Surrogate-model predictions

| Crystal | Functional | Remark | Work of separation W_sep [J m⁻²] |
|---|---|---|---|
| Cu3Au (111) bonded to molybdenum disilicide-type WSi2 (101) | ML-predicted r2SCAN+rVV10 | this method has passed no lab check, and failed one on pairs that react | 3.07 |
| PtSb (10-10)/SrBi2Ta2O9 (100) | ML-predicted r2SCAN+rVV10 | this method failed a lab check: work of separation | 0.44 |
| Co2MnSn (100)/Ir (111) | ML-predicted r2SCAN+rVV10 | - | 5.01 |
| I4/mmm VNi3(001) on P6/mmm YbSi2(11-21) | ML-predicted r2SCAN+rVV10 | - | 3.51 |
| TiRu (111)/WSi2 (001) | ML-predicted r2SCAN+rVV10 | - | 5.05 |
| Pmmn RuB2(001) on Cmcm YGe(001) | ML-predicted r2SCAN+rVV10 | - | 2.87 |
| LaOS (110)/CaO2H2 (0001) | ML-predicted r2SCAN+rVV10 | - | 0.76 |
| V (110) bonded to TiSi-terminated Mn5Si3-type Ti5Si3 (10−11) | ML-predicted r2SCAN+rVV10 | this method has passed no lab check, and failed one on pairs that react | 3.94 |
| Co(0001) on Ti2N(101) (anti-rutile structure) | ML-predicted r2SCAN+rVV10 | this method has passed no lab check, and failed one on pairs that react | 3.31 |
| P63/mmc Be(0001) on P-3m1 Pd3P2S8(0001) | ML-predicted r2SCAN+rVV10 | this method failed a lab check: work of separation | 0.95 |
| TiAl3 (112)/Nb (110) | ML-predicted r2SCAN+rVV10 | - | 3.75 |
| I4/mmm BaO2(001) on R-3m NaErS2(10-14) | ML-predicted r2SCAN+rVV10 | - | 1.15 |
| YGe3 (010)/ZnSe (110) | ML-predicted r2SCAN+rVV10 | this method failed a lab check: work of separation | 1.32 |
| CoSn (0001)/Ni3P (110) | ML-predicted r2SCAN+rVV10 | - | 3.09 |
| cubic NbN (100)/VB2 (10-12) | ML-predicted r2SCAN+rVV10 | - | 4.41 |
| Sb2Te (0001)/Ta2O5 (100) | ML-predicted r2SCAN+rVV10 | this method failed a lab check: work of separation | 0.32 |